compound  space group  case  functional  remark  result
KTbSe₂  R-3m  -  ML-r2SCAN and r2SCAN+rVV10  -  static permittivity 11.4
Cd₃Si₃SnBi₂O₁₄  R3  -  ML-r²SCAN  -  mean electron mass 0.87 electron masses
a-Se-As-Si (36 at.% As and 8 at.% Si, balance Se)  -  -  ML-r²SCAN  a learned potential made the glass  static dielectric constant 9.5
ponomarevite (K₄Cu₄OCl₁₀)  -  -  ML-r2SCANh  -  estimated band gap 2.53 eV
RbBeGaCl₆  P-1  -  ML-r2SCAN+rVV10  -  mean electron mass 0.77 electron masses
Sr₃LaAsS₂Se  R3m  neutral Vac(Se), Se-rich  ML-r2SCAN+rVV10  -  defect formation energy 5.16 eV
YGe in contact with InP (110)  -  -  ML-r²SCAN  -  interface energy -0.45 J/m²
Sr2Co7As  P-4m2  -  ML-HSE  -  estimated band gap 0.00 eV